ML estimates for possibly hypothetical materials (not first-principles results):

| Compound | Symmetry | Functional | Result |
|---|---|---|---|
| CaYRh$_{3}$O$_{7}$ | P2$_{1}$, #4 | ML-r2SCAN | r2SCAN-calculated gap in the absence of spin-orbit effects 0.92 eV |
| CaBa2Se3 | Immm | ML-r²SCAN shifted to the HSE06 gap+SOC | index of refraction at 589 nm 2.36 |